compound; symmetry; theory; net magnetization [Bohr magnetons per atom]
orthorhombic SiSeTe; Pna2₁, #33; ML-DFT-r2SCAN; 0.000